According to ML-r2SCAN, amorphous Ti58Ni24Nb18 (remark: a learned potential made the glass) has a mean coordination of 12.4.

According to ML-r2SCAN, Na4MnSc3S8 (#166) has a rms Fermi velocity of 2.07 ×10⁵ m/s.

According to ML-r2SCAN, Zn2RhPdIn4 (#38) has a Poisson ratio of 0.361.

At the ML-r2SCAN shifted to the HSE06 gap level, BaNb4O11 (#182) shows a birefringence at 589 nm of 0.086.